Predictions of a model fitted to DFT.

Task: estimate the ML-r2SCAN meta-GGA result for ordered Sr0.5Ca0.5F2 (space group R-3m).
Answer: Debye sound velocity vD 3.51 km/s

Q: What does ML-r2SCAN meta-GGA give for Mn3Nb3FeGe4 (space group Cmmm)?
A: The Debye sound velocity vD is 3.60 km/s.

Task: estimate the ML-r2SCAN+rVV10 result for La3HfO (space group Cmmm).
Answer: Debye sound velocity vD 2.27 km/s

Q: What does ML-r2SCAN meta-GGA give for Sm2NiZrN (space group P4/mmm)?
A: The Debye sound velocity vD is 2.98 km/s.

Q: What does ML-r2SCAN meta-GGA give for Ba2Ru5Si4 (space group Fmmm)?
A: The Debye sound velocity vD is 3.22 km/s.

Task: estimate the ML-r2SCAN meta-GGA result for BaPd4Ge6 (space group I-42m).
Answer: Debye sound velocity vD 2.03 km/s

Q: What does ML-r2SCAN+rVV10 give for N8H12I2Se (space group C2/c)?
A: The Debye sound velocity vD is 1.72 km/s.

Task: estimate the ML-r2SCAN meta-GGA result for Pd5Al (space group Pnma).
Answer: Debye sound velocity vD 2.50 km/s

Task: estimate the ML-r2SCAN+U result for Sr3Ti2VO9 (space group P2_1/m).
Answer: Debye sound velocity vD 5.16 km/s

Task: estimate the ML-r2SCAN meta-GGA result for BiSbSeS2 (space group Pnma).
Answer: Debye sound velocity vD 1.67 km/s

Q: What does ML-r2SCAN meta-GGA give for Ba2Cu3GaSn4 (space group P-4m2)?
A: The Debye sound velocity vD is 2.23 km/s.

Task: estimate the ML-r2SCAN+U result for Pb2NiF6 (space group P4_2/ncm).
Answer: Debye sound velocity vD 2.01 km/s

Task: estimate the ML-r2SCAN meta-GGA result for Ti4N3S (space group P6_3/mmc).
Answer: Debye sound velocity vD 6.22 km/s

Q: What does ML-r2SCAN meta-GGA give for BaMg2N2 (space group I4/mmm)?
A: The Debye sound velocity vD is 3.64 km/s.

Q: What does ML-r2SCAN meta-GGA give for Ca2Ni (space group C2/m)?
A: The Debye sound velocity vD is 2.51 km/s.

Q: What does ML-r2SCAN meta-GGA give for YZrAl2 (space group Pmmm)?
A: The Debye sound velocity vD is 3.64 km/s.